Estimates, from a fitted model

Columns: ML-estimated forbidden gap [eV]; ML-estimated dielectric constant; ML-estimated thermal conductivity [W/(m K)]
TbAsS3, 1.91 18 1.1
CsZnAsSe₃, 1.95 10 0.61
CsAg₃Te₂ (cesium silver telluride), 0.87 13 0.24
Ca0.04Zn0.96O, 3.28 9 15
Pd₀.₄₃Ca₀.₅₇Se (palladium calcium selenide), 0.95 16 1.4
CaAg₂GeS₄, 1.92 12 0.63
Tl2Pb1.99Ba0.01S5 (C2/c), 1.39 40 0.72
Mn₀.₉₈Ni₀.₀₂Te₀.₄₅Se₀.₃₅S₀.₂, 1.90 14 1.4
Ta₂NaF₁₂ (tantalum sodium fluoride), 7.38 5.5 1.3
Ba3P2Se4O16, 5.00 9 1.4
SiSTe, 2.27 7.1 3.4
YbZnCsO₃ (ytterbium zinc cesium oxide), 3.69 15 2.5
Cs0.2K0.8AgTe (Pnma), 1.39 10 0.55
AgSbSe₂O₇, 3.39 12 1.7
In0.03Ga0.97NO0.052, 3.09 10 33
ScP₃H₆O₆, 6.23 5.1 2.6
EuSBr, 1.95 10 1.7
HZn2BCl2O3, 6.29 4.9 2.4
Ta₂Tl₃GeSe₁₁ (Cc, #9), 1.23 18 0.51
ZrSe2F12, 6.19 7.1 1.0
KCaTmTe3, 2.38 12 1.3
Zn2IBrCl4, 3.19 5.4 0.8
B₂₂H₁₁.₉₇Cl₀.₀₃O₂, 4.23 4.6 9
Cd₂TeO₃F₂, 4.11 10 1.4
Ca2YPO6, 6.33 13 2.8
EuV₀.₈P₀.₂O₄ (I4₁/amd, #141), 3.19 12 4.4
Nb₆AsSb₃O₂₅, 3.58 20 2.9
CaZrO₁.₂₂S₁.₇₈, 2.87 32 2.9
HoBiP₂O₈, 4.45 17 2.1
Ge₀.₅₆Al₀.₄₄Se₂, 2.18 9 1.8
Nb₆Sb₅PSe₂₈, 1.05 28 0.9
K3Si3AgSe8, 2.46 8 0.59